These calculated values have been blurred a little, so none is exact.

Property: energy of the lowest-lying structure found with net charge -2 and pair distance 4.7 Å, referenced to the closest pair; system: a Zn–Si defect pair (Zn(Ga)–Si(As)) in zinc-blende GaAs; approximate DFT-r2SCAN value: -0.5 eV.
The short answer is that the approximate DFT-r2SCAN GB segregation free energy for I in Cu at 800 K is about -1.22 eV.
The approximate DFT-r2SCAN result for the energy of the lowest-lying structure found with net charge -2 and pair distance 5.67 Å, referenced to the closest pair of Mg on Ga's site next to Zn on Ga's site in zinc-blende GaAs (F-43m) is about -0.37 eV.
We report the approximate PBE0 E(0/−1) - E_VBM for a N–Y defect pair (N(i)–Y(Al)) in 2H-AlN as 2.74 eV.
If you need the CBM of AgScSe2 relative to Ba2PCl for Ba2PCl(0001) [R-3m] with an AgScSe2(10-12) [P-3m1] overlayer, approximate r2SCAN+rVV10 with HSE06 band edges gives -1.70 eV.
If you need the E(−1/−2) - E_VBM for an oxygen divacancy (v(O)–v(O)) in m-HfO2, approximate DFT-r2SCAN gives 4.44 eV.
For a Si–Hf defect pair (Si(In)–Hf(In)) in bixbyite In2O3, the energy of the lowest-lying structure found with net charge +2 and pair distance 5.08 Å, referenced to the closest pair at the approximate DFT-r2SCAN level of theory is about 0.14 eV.
In the approximate HSE06+SOC description of the antimony dopant on germanium site 5 (surrounded by 2 Ti, 2 Ge and 2 Si) in an amorphous Ti0.50(Si,Ge)0.50 contact layer on Si0.5Ge0.5 (wide sample 9), the electron barrier height shift is about 0.0 eV.
